Calculated results with some random noise added

Task: estimate the approximate HSE06 result for Al on B's site next to Al on B's site in bulk hexagonal BN (remark: Al_B–Al_B(0) has rearranged away from the named sites).
Answer: transition level above valence band (+1/0) 0.46 eV